Estimates, from a fitted model

ML-estimated CTE [10⁻⁶/K]:
Li6SiSO8 is 20.6
Ca4MgAg0.9385Au0.0095 is 22.1
Ga0.9Si0.1 is 21.3
NaAlMn3O8 is 10.0
Ba3InRhO6 is 13.1
BaGeH2O4 is 14.7
Hg5S2Br3O17 is 24.5
Fe0.5Mn0.5 is 12.5
Sr2DyNb0.97Ru0.03O6 is 8.4
Ca3CrP3 is 14.2
LaMg0.18Cr0.82O3 (Pnma) is 8.9
Ti0.74Al0.26N is 9.1
Ar0.5Pr0.5 is 25.1
Ga4Sn3O12 is 6.5
TiNi2O4 is 9.7
C13N2 is 8.3
Ti0.9Nb0.1 is 9.9
HfCO4 is 4.8
V5GeAl2 is 9.8
Ti3Si0.51Ge0.49C2 is 9.3
Ca2BTiSi2O9I is 9.2
FeAsO is 10.7
MgV2B is 8.3
Si0.31Ge0.69 is 5.0
CsCrSiO4 is 10.6
Sc0.54Zr0.46Al3 (No. 221) is 14.2
Au1.9B0.1O3 is 7.0
V2N is 7.7
NaGaPb2O6 is 12.2
Be2Si0.95Ge0.05O4 is 5.2
TiCuO2 (R-3m) is 9.0
HfB10.2P1.8 (No. 225) is 4.8